Surrogate-model predictions

monoclinic hafnia [No. 14], interstitial vanadium atom paired with a native O interstitial by ML-HSE06 => Eb (energy released on pairing) for Fermi energy at mid-gap 1.86 eV